# Neural-network predictions for known or invented materials

When In11Re6Mo6AsO48 (space group Cmmm) is calculated with ML-r2SCAN+U, the shear modulus is 97 GPa.

We ran ML-HSE06 on the Ta4SrBaO12 (012) surface (space group P-1, No. 2) (from the bulk band edges) and found that its ionization potential (IP) is 7.96 eV.

When NbGdNaCsO5 (space group P4/nmm, No. 129) (for T = 300 K) is calculated with ML-r2SCAN, the isotope-pure lattice thermal conductivity (LTC) is 2.61 W m-1 K-1.

When amorphous Y0.53Si0.47O1.372N0.242 is calculated with ML-r2SCAN+rVV10 (remark: a learned potential made the glass), the formation energy per atom is -3.17 eV atom⁻¹.

When single-layer SnS in contact with In(001) is calculated with ML-r2SCAN+rVV10, the work per unit area to rigidly separate the interface is 0.47 J/m².

When amorphous Ga5As28Te44Se23 is calculated with ML-r2SCAN+D3 (remark: a learned potential made the glass), the estimated Eg (without band tails) is 1.12 eV.

We ran ML-r2SCAN+rVV10 on a SiB3(110)/CaZn2P2(0001) stack (remark: this method failed a lab check) and found that its W_sep is 1.80 J/m².

When a film of PbBrF(001) on InGaO3(11-20), coincidence cell 2 is calculated with ML-r2SCAN+rVV10 with HSE06 band edges, the VBO (PbBrF − InGaO3) is -0.50 eV.

We ran ML-r2SCAN on a dilute solid solution of cobalt in palladium and found that its solution energy E_sol (elemental solute reference) is -0.13 eV.

We ran ML-r2SCAN+rVV10 on C5H6ClN3 (space group P21/c) and found that its hole mass is 5.8 m₀.

When the RuIn3Na3O8 (10-11) surface (space group R-3m, No. 166) is calculated with ML-r2SCAN, the ionization potential (IP) is 3.72 eV.

When amorphous Ge22Sb14As15Se49 is calculated with ML-r2SCAN+D3 (remark: a learned potential made the glass), the formation energy per atom is -0.10 eV atom⁻¹.

When the Rh(111)/LaAlO3(11−20) (rhombohedral perovskite structure) interface is calculated with ML-r2SCAN+rVV10 with HSE06 band edges, the Schottky barrier height for electrons is 2.03 eV.

We ran ML-r2SCAN+U on Co3HfP6W2O24 (space group R3, No. 146) and found that its hole mass is 19.9 m₀.

When an AlP(100)/YPO4(110) stack is calculated with ML-r2SCAN+rVV10 (remark: this method failed a lab check), the W_sep is 0.90 J/m².

When the (122) surface of Mg3HfO5 (space group P-1) is calculated with ML-r2SCAN, the ionization potential (IP) is 5.71 eV.

We ran ML-r2SCAN on WZnZrN2 (space group P3m1, No. 156) and found that its room-temperature resistivity is 40.4 μΩ·cm.

We ran ML-r2SCAN on the ordered Hf0.5Ti1.5Zn (102) surface (space group P4mm, No. 99) and found that its work function φ is 4.08 eV.

When single-layer HfS2 in contact with In(001) is calculated with ML-r2SCAN+rVV10, the work per unit area to rigidly separate the interface is 0.45 J/m².

We ran ML-r2SCAN+rVV10 on the Sr(111)/AlF3(10−10) (rhombohedral trifluoride structure) interface (remark: this method failed a lab check) and found that its W_sep is 1.11 J/m².

When Ir10Sn6Ag6Y6Sr3 (space group I4/mmm, No. 139) is calculated with ML-r2SCAN (remark: without LO-TO splitting), the highest optical phonon frequency at Γ is 222 1/cm.

We ran ML-r2SCAN+rVV10 on Pd and Se on each other's sites in Pd7Bi2Se2 (space group C2/m) (charge: 0) and found that its E_f (close antisite pair) is 1.66 eV.

When single-layer α-In2Se3 (tetrahedral In down) in contact with TaN(110) is calculated with ML-r2SCAN+rVV10, the work per unit area to rigidly separate the interface is 4.72 J/m².

When monolayer arsenene on Au(100) is calculated with ML-r2SCAN+rVV10, the work per unit area to rigidly separate the interface is 0.96 J/m².